Compound; Space group; Case; Theory; Remark; Result
TbMgB5O10; P21/c; -; ML-r²SCAN; 4f levels left out; predicted band gap 6.58 eV
NdMg2In3Ga5Ni9; #55; -; ML-r²SCAN; -; compression modulus 122 GPa
indium oxide In5O8; #44; -; ML-r2SCAN+U; -; modulus of elasticity in shear 39.9 GPa
indium vanadium selenide InVSe2; #8; -; ML-r2SCAN+rVV10; -; formation energy from the elements -0.72 eV/atom
barium zinc oxide Ba3Zn2O5; #15; -; ML-r²SCAN; -; predicted band gap 2.78 eV
VS2–single-layer α-In2Se3 (octahedral In down) interface; -; -; ML-r2SCAN+rVV10 with HSE06 band edges; this method failed a lab check; electron Schottky barrier 0.24 eV
Ir2AgW; Cmcm; -; ML-r²SCAN; -; modulus of elasticity in shear 105 GPa
Ba-Au-In-Ga compound BaAuInGa2; #44; -; ML-PBEsol; -; predicted band gap 0.00 eV
hafnium(IV) oxynitrate (HfO(NO3)2); #82; (120) surface; an ML model of the study of adsorption in HSE06+D4 (starting from r2SCAN's structures); -; adsorption energy of hydrogen from HSE06 with the D4 dispersion correction -0.13 eV
Al3Hf on an amorphous ZrO2 substrate, with 4.5 interfacial O atoms per nm²; -; -; ML-r²SCAN; a learned potential made the glass; unrelaxed work of separation 3.17 J m-2
amorphous Nb0.9Ta0.1O2.5 gate dielectric on single-layer WSe2; -; -; ML-r2SCAN with hybrid band edges; "a learned potential made the glass; this method failed a lab check"; electron injection barrier -0.48 eV
cesium rubidium zirconium telluride CsRbZrTe3; #57; -; ML-r²SCAN; -; ε_inf 5.83
monolayer ZrS3 on Mo(110); -; -; ML-r2SCAN+rVV10 with HSE06 band edges; this method failed a lab check; electron Schottky barrier -0.04 eV
amorphous Si0.69Lu0.31O0.774N0.714; -; -; ML-r2SCAN+rVV10; a learned potential made the glass; tensile modulus 138 GPa
Ba-Y-Al compound BaYAl10; #47; (120) surface; ML-r²SCAN; -; E_surf 0.86 J m-2
P42/mnm ZnF2(100) on P42/mnm TiO2(110); -; -; ML-r2SCAN+rVV10 with HSE06 band edges; -; valence band lineup (ZnF2 measured from TiO2) -2.05 eV
zinc cobalt gallium oxide ZnCoGaO4; #91; -; ML-HSE06; -; predicted band gap 4.01 eV
TmCu4B3Te2S6; #173; -; ML-r2SCANh; 4f levels left out; predicted band gap 2.12 eV
MgZnSi2As4; I-4; Si on Mg's site; ML-r2SCAN with HSE06 band edges; further charges may be stable; ε(0/+1) − Ev 1.32 eV
GaAs0.375Sb0.625/Al0.4375Ga0.5625As0.5Sb0.5 (substrate: GaAs(001)); -; -; ML-HSE06 + SOC; this method failed a lab check; conduction band lineup (Al0.4375Ga0.5625As0.5Sb0.5 measured from GaAs0.375Sb0.625) 0.10 eV
AgScP2Se6; P-31c; (0001) surface; ML-r²SCAN; -; valence band maximum below the vacuum level 5.99 eV
Pd6Sb5Al2; #189; Vac_Pd[0] center, μ_Pd at the Pd-rich limit; ML-r²SCAN; -; E_f 1.11 eV
NbS2–single-layer MoS2 interface; -; -; ML-r2SCAN+rVV10 with HSE06 band edges; this method failed a lab check; electron Schottky barrier 1.74 eV
Ba3Cu3Si2; R-3m; -; ML-r²SCAN; -; formation energy from the elements -0.29 eV/atom
Tb3Th2Si4W3O6 (001); #44; -; ML-r²SCAN; -; WF 2.86 eV
vanadium tin boride V5Sn3B; #193; -; ML-r²SCAN; -; formation energy from the elements -0.19 eV/atom
Cr-Al compound CrAl2; #63; -; ML-r²SCAN; -; compression modulus 100 GPa
zinc iridium sulfide ZnIr2S4; #62; Vac_S center; ML-r2SCAN+rVV10 with HSE06 band edges; further charges may be stable; ε(-1/0) − Ev 1.36 eV
thallium tantalum sulfide Tl3TaS4; #217; temperature: 300 K; ML-r²SCAN; -; lattice contribution to thermal conductivity in the isotopically pure limit 0.39 W/mK
CaSb4Se7; P312; -; ML-r²SCAN; -; modulus of elasticity in shear 15.0 GPa
bilayer TaCoTe4; -; -; ML-r2SCAN+rVV10; this method failed a lab check; work of separation W_sep 0.357 J m-2
amorphous Ge72Mg28 oxynitride with 26% N; -; -; ML-r²SCAN; a learned potential made the glass; formation energy -1.87 eV/atom